According to ML-HSE06, hydrogen at an interstitial site (H_i) in Ca2Ti3O8 (C2/m, No. 12) (remark: further charges may be stable) has a donor level (+1/0) above Ev of 3.82 eV.